Throughout this document, values are a machine-learned model's estimates of what the named functional would produce, not calculations or measurements. Some random noise has been added.

The estimated HSE06 result for the neutral complex binding energy of a complex of substitutional As on the Si site and Sr on the Si sublattice at nearest-neighbour separation in SiGe (F-43m) is 1.2 eV.
Estimated r2SCAN+rVV10 puts the relaxed interfacial work of separation for Al3Sc(111)/TiSi2(010) (C49 structure) with 6.2e14 N atoms per square centimetre between film and substrate (remark: this method has passed no lab check, and failed one on pairs that react) at 1.9 J/m².
The estimated r2SCAN relaxed film-substrate work of separation for the Co(0001)/X2 oxyorthosilicate-type Y2SiO5(-111) stack with B at a dose of 1.3e15 cm^-2 between the layers (remark: not checked against measurements) is 1.4 J/m².
For the total complex binding energy (summed formation energies of the neutral constituents minus that of the neutral cluster) for the vacancy-dopant cluster SnAlV in silicon, the estimated HSE06 value is 2.3 eV.
Note on the La(111)/rock salt-type TaC(110) boundary decorated with 4.8e14 F atoms per square centimetre (remark: not checked against measurements): relaxed work of separation (cost per unit area of detaching the film, with the impurity on the more favourable face) with estimated r2SCAN is 3.2 J/m2.
The value we adopt for the estimated r2SCAN dopant segregation energy of a single Ru interstitial in the interfacial region of Pd2Ga/Si(110) (remark: an idealized interface) is about -2.1 eV.
Q: What is the estimated HSE06 capture energy (drop in energy on adding one neutral interstitial to the neutral cluster) for silicon containing interstitial Sc attached to the Be2V complex? A: 3.8 eV.
The estimated r2SCAN prediction for the segregation energy (best interface site versus semiconductor bulk, negative values favour pile-up) of the Ni interstitial at the junction of TiB2 and Si(111) (remark: an idealized interface) is -2.0 eV.
For the Li-on-Ge substitution directly beside one Sn atom in place of a host Ge atom in germanium, we find the estimated HSE06 binding energy (separated minus paired, all defects neutral) to be about 0.8 eV.
Estimated r2SCAN puts the interface segregation energy for an extra Nb atom between lattice sites at the interface of Ge(110) with an overlayer of In (body-centred tetragonal) (remark: an idealized interface) at -2.6 eV.
At the estimated r2SCAN level, the best-site segregation energy for Be occupying one Ge site placed at the WNi4-on-Ge(111) interface (remark: an idealized interface) is -1.29 eV.
In this work, the relaxed work of adhesion for the interface between K(110) and Ti-ended 211 MAX-type Ti2AlN(0001) containing 9.6 atoms of C per square nanometre (remark: this method has passed no lab check, and failed one on pairs that react) at the estimated r2SCAN+rVV10 level is 1.8 J/m2.
In the case of one Ti atom in an interstitial position at the YSi/Ge(001) interface (remark: an idealized interface), the bulk-to-interface segregation energy from estimated r2SCAN is -1.96 eV.
The estimated HSE06 value of the pair binding energy (energy of the isolated neutral defects minus that of the neutral pair) for the Cu_i defect paired with one Zr atom in an interstitial position at nearest-neighbour distance in SiGe is 1.0 eV.
The estimated HSE06 binding energy (cost of moving the two defects far apart, all species neutral) for the first-neighbour pair formed by the W_Si substitutional defect and Al at an interstitial site in SiGe, ordered as zinc blende (the real alloy is random) is about 3.9 eV.
